Neural-network predictions for possibly hypothetical materials (not simulated directly)

crystal  symmetry  system  functional  remark  charge-state transition level (+/0) referenced to the VBM [eV]
anti-K2NiF4-type Bi$_2$Ca$_4$O  -  fluorine atom occupying an oxygen lattice site  ML-HSE06  further charges may be stable  1.39
monoclinic B$_4$C  Cm  boron-site vacancy  ML-HSE06  further charges may be stable  0.54
orthorhombic SSn  Pnma  neodymium atom occupying a tin lattice site  ML-r2SCAN+rVV10 with HSE06 band edges  further charges may be stable; 4f levels left out  1.18
hexagonal GaN  P6$_3$mc  cerium atom occupying a gallium lattice site  ML-DD-RSH-CAM  further charges may be stable  2.42
tetragonal BaFGaO$_4$Sr$_2$  I4/mcm  oxygen-site vacancy  ML-r2SCAN with HSE06 band edges  further charges may be stable  2.79
wurtzite-stannite Cu$_2$HgS$_4$Si  -  lanthanum atom occupying a mercury lattice site  ML-HSE06  further charges may be stable  1.60
monoclinic As$_2$La  Cc  germanium atom occupying an arsenic lattice site  ML-HSE06  further charges may be stable  0.18
cubic O$_8$Sr$_6$Ti  Fm$\bar{3}$m  hydrogen interstitial defect  ML-DD-RSH-CAM  further charges may be stable  4.69